Estimated by a model fitted to DFT

[estimated r2SCAN+rVV10] SrMg (100) (Pm-3m)/NbRh3 (100) (Pm-3m) interface: work of separation = 3.25 J/m²
[estimated r2SCAN+rVV10] Nb (110) (Im-3m)/CoSn (0001) (P6/mmm) interface: work of separation = 4.54 J/m²
[estimated r2SCAN+rVV10] NiSb (10-11) (P63/mmc)/PrPt2 (100) (Fd-3m) interface: work of separation = 2.8 J/m²
[estimated r2SCAN+rVV10] BN (0001) (P63/mmc)/CdSe (0001)B (P63mc) interface: work of separation = 0.27 J/m²
[estimated r2SCAN+rVV10] Ca (111) (Fm-3m)/MgV2O6 (001) (C2/m) interface (remark: this method failed a lab check: work of separation): work of separation = 2.5 J/m²
[estimated r2SCAN+rVV10] Nb3Se4 (10-10) (P63/m)/HfSe2 (0001) (P-3m1) interface (remark: this method failed a lab check: work of separation): work of separation = 0.85 J/m²
[estimated r2SCAN+rVV10] Ti3O (10-10) (P-31c)/NbBO4 (110) (I41/amd) interface (remark: this method failed a lab check: work of separation): work of separation = 2.76 J/m²
[estimated r2SCAN+rVV10] NiGe (011) (Pnma)/Cu2MgSiSe4 (010) (Pmn21) interface (remark: this method failed a lab check: work of separation): work of separation = 0.72 J/m²
[estimated r2SCAN+rVV10] HfTe3 (001) (P21/m)/FeSe2 (001) (Pnnm) interface (remark: this method failed a lab check: work of separation): work of separation = 0.52 J/m²
[estimated r2SCAN+rVV10] SrSe (100) (Fm-3m)/BP (110) (F-43m) interface: work of separation = 0.41 J/m²
[estimated r2SCAN+rVV10] Mg (0001) (P63/mmc)/CsPbCl3 (100) (Pm-3m) interface (remark: this method failed a lab check: work of separation): work of separation = 0.36 J/m²
[estimated r2SCAN+rVV10] Fm-3m Cu(111) on P4/mmm CoPt(100): work of separation = 3.68 J/m²
[estimated r2SCAN+rVV10] Fm-3m ScB12(100) on I4/mmm WSi2(001): work of separation = 3.42 J/m²
[estimated r2SCAN+rVV10] CsS (011) (Immm)/ZnSnAs2 (110) (I-42d) interface: work of separation = 0.39 J/m²
[estimated r2SCAN+rVV10] F-43m NbFeSb(110) on P-31m CaSb2O6(10-11): work of separation = 2.11 J/m²
[estimated r2SCAN+rVV10] Gd2BiO2 (103) (I4/mmm)/Ti4O5 (100) (I4/m) interface: work of separation = 1.82 J/m²
[estimated r2SCAN+rVV10] Hf3Ge2 (111) (P4/mbm)/CuAu (110) (P4/mmm) interface: work of separation = 3.36 J/m²
[estimated r2SCAN+rVV10] ZrMo2 (111) (Fd-3m)/Pt (110) (Fm-3m) interface: work of separation = 5.79 J/m²
[estimated r2SCAN+rVV10] HfB2 (10-11) (P6/mmm)/ScNiBi (110) (F-43m) interface (remark: this method failed a lab check: work of separation): work of separation = 2.55 J/m²
[estimated r2SCAN+rVV10] Pd3Sn (110) (Pm-3m)/LaRu2 (100) (Fd-3m) interface: work of separation = 3.58 J/m²
[estimated r2SCAN+rVV10] LaRu2 (111) (Fd-3m)/BeO2H2 (101) (P212121) interface (remark: this method failed a lab check: work of separation): work of separation = 0.81 J/m²
[estimated r2SCAN+rVV10] I4/mmm Pt2Si(101) on Pnma NiSi(001): work of separation = 2.75 J/m²
[estimated r2SCAN+rVV10] Y2MoO6 (010) (C2/c)/Ga2O3 (01-12) (R-3c) interface: work of separation = 2.05 J/m²
[estimated r2SCAN+rVV10] C2/c Cu6Sn5(001) on Pnma YCrO3(001) (remark: this method failed a lab check: work of separation): work of separation = 1.13 J/m²